Rough figures, taken from calculations and perturbed at random

approximate HSE06 gives Mn on Ga's site next to Sc on Ga's site in wurtzite GaN (space group P63mc) a binding energy for (Mn_{Ga}–Sc_{Ga})^{+} formed from Mn_{Ga}^{+} + Sc_{Ga}^{0} (isolated defects minus complex) of 0.36 eV.
approximate HSE06 gives Sr on Hf's site next to Sr on Hf's site in HfO2 (space group Pca21) a (2-/4-) defect level above the top of the valence band of 1.86 eV.
approximate HSE06 predicts that the aluminum-nickel pair (Al_{Si}–Ni_{i}) in c-Si (remark: at or just beyond a band edge in HSE06) has a (+/0) defect level above the top of the valence band of 0.43 eV.